To the reader: each result here is what a machine-learned model estimates the named functional would give, not a calculation or measurement. Some random noise has been added.

With estimated r2SCAN+rVV10, the relaxed work of separation (impurity left on the energetically preferred surface) for Pt(111)/andalusite-type Al2SiO5(101) with F at 2/3 monolayer coverage between film and substrate (remark: this method failed a lab check: a work of adhesion's change between two substrates) is 1.56 J/m².
We report the estimated r2SCAN relaxed work of separation (cost per unit area of detaching the film, with the impurity on the more favourable face) for the TiN(001)/WC-ended W2C(110) (ζ-Fe2N structure) interface after the addition of an amount of P equivalent to 1/4 ML (remark: not checked against measurements) as 0.58 J/m2.
Method: estimated r2SCAN; property: relaxed work of adhesion; structure: Zr-ended CaZrO3(010) (orthorhombic perovskite structure) coated with Nb(110), with H at a dose of 1.3e15 cm^-2 at the boundary (remark: not checked against measurements); value: 1.1 J/m2.
Next is a layer of Sn(100) on a substrate of MoB(110) (α-MoB structure) with an amount of Zr equivalent to 0.58 ML sandwiched between them (remark: this method has passed no lab check, and failed one on pairs that react), where estimated r2SCAN+rVV10 puts the work of adhesion (energy per area to part the interface into relaxed surfaces, leaving the impurity where the energy is lower) at 2.8 J/m2.
Property: work of separation after relaxation; system: the interface between La(111) and CaF2(110) (fluorite structure) containing 8.8e14 Zr atoms per square centimetre (remark: this method failed a lab check: a work of adhesion's change between two substrates); estimated r2SCAN+rVV10 value: 1.2 J/m2.
We consider the W(110)/orthorhombic perovskite-type YAlO3(010) junction incorporating C at 0.19 monolayer coverage (remark: this method failed a lab check: a work of adhesion's change between two substrates), for which the estimated r2SCAN+rVV10 relaxed adhesion energy (work per area to split the interface, minimized over which surface keeps the impurity) is about 2.3 J/m².
The predicted interfacial work of separation for Sn(100) on β-silicon nitride-type Si3N4(0001) with C at 0.81 monolayer coverage where the two meet (remark: not checked against measurements), using estimated r2SCAN, is about 0.1 J/m².
The estimated r2SCAN+rVV10 number for the relaxed work of adhesion of an overlayer of Fe(110) on Zr-ended ZrB2(0001) (aluminium diboride structure) with F at 3/4 monolayer coverage at the buried interface (remark: this method has passed no lab check, and failed one on pairs that react) is 0.50 J/m².
The table lists the estimated r2SCAN work of separation (relaxed separated slabs minus the joined interface, per unit area, with the impurity on its preferred side) for the Al(111)/C49-type HfSi2(101) stack with F at 0.70 monolayer coverage between the layers (remark: not checked against measurements) as 0.8 J/m2.
